Machine-learning estimates, not calculations

Calculations on Se interstitial, q = +4 in GeO2 (α-quartz) with estimated r2SCAN yield a migration barrier of 1.32 eV.